Compound	Space group	System	Functional	Result
orthorhombic Cd<sub>4</sub>OZn	No. 63	(001) face	ML-RPBE	RPBE ΔE<sub>ads</sub>(*C) 4.38 eV
Ni6CdSnN2	Fm-3m	(210) surface	an ML model of the study of adsorption in HSE06+D4 (starting from r2SCAN's structures)	E<sub>ads</sub> of OH (HSE06+D4) -0.38 eV